# Neural-network predictions for possibly hypothetical materials

We ran ML-r2SCAN and HSE06 on LaLi<sub>3</sub>Sb<sub>2</sub> in P-3m1, no. 164 and found that its total IR intensity is 2529 km/mol.
We ran ML-r2SCAN+U and HSE06 on Cr(BF4)F in C2/c and found that its total IR intensity is 2683 km/mol.
We ran ML-r²SCAN on O<sub>9</sub>SrTi<sub>4</sub> in P4/n, no. 85 and found that its total IR intensity is 15208 km/mol.
We ran ML-r2SCAN+U+rVV10 and HSE06 on Cl<sub>5</sub>Cs<sub>3</sub>Mn in I4/mcm, no. 140 and found that its total IR intensity is 879 km/mol.